| formula | symmetry | method | remark | result |
|---|---|---|---|---|
| (-112)-oriented Hf3PbO8 surface | P-1, No. 2 | ML-r2SCAN | - | E_vac − E_VBM 6.89 eV |
| Hf4ZrTi3Te3Pb2 | Pc | ML-r2SCAN | - | intraband plasma frequency 2.12 eV |
| TiAl(101) bonded to TiN(001) | - | ML-r²SCAN+rVV10 | this method failed a lab check | separation work 2.20 J/m2 |
| Ba6Pd2Te | P-31m, No. 162 | ML-r²SCAN+rVV10 | - | intraband plasma frequency 1.69 eV |